Formula & Space group & Functional & Remark & Result \\
\hline
NiLu$_2$SrGeO$_7$ & R$\bar{3}$, #148 & ML-r²SCAN+U & - & volumetric mass density 7.9 g cm⁻³ \\
NiMnAsO6 & I4/mmm & ML-r²SCAN+U & - & first-moment Debye temperature 797 K \\
CsCd$_2$AgSe$_4$ (001) & I$\bar{4}$2m, #121 & ML-r²SCAN+rVV10 & - & estimated surface gap 0.4 eV \\
Ce9Mo2WN18 & Cmc21 & ML-r²SCAN+SOC & - & valence-band spin splitting 12.9 meV \\
Ta$_4$CN & C2/m, #12 & ML-DFT-r2SCAN & - & stiffness coefficient c$_{11}$ 488 GPa \\
VAuCuGa & F-43m & ML-DFT-r2SCAN & - & volume per atom 15 Å^3/atom \\
Ga$_2$Ir$_3$Y & P6/mmm, #191 & ML-DFT-r2SCAN & - & 400–700 nm absorption cross section per volume of a sphere in water in the small-particle limit 19 μm²/μm³ \\
non-crystalline ITZO (Zn:Sn:In = 44:34:22) & - & ML-r²SCAN+rVV10 & a learned potential made the glass & ⟨CN_cation⟩ 5.2 \\